Output of a DFT surrogate for materials that may not exist (not simulated directly).

compound & space group & system & method & surface formation energy [J/m2] \\
\hline
K9Ta2NbO12 & P2/c & (10-1) surface & ML-r2SCAN+rVV10 & 0.5 \\